crystal & functional & remark & CBO (Al₀.₆₂₅Ga₀.₃₇₅As₀.₄₃₇₅P₀.₅₆₂₅ relative to AlAs₀.₉₃₇₅P₀.₀₆₂₅) [eV] \\
\hline
AlAs0.9375P0.0625/Al0.625Ga0.375As0.4375P0.5625 on AlAs0.9375P0.0625(001) & ML-HSE06 with spin–orbit coupling & this method failed a lab check & -0.1 \\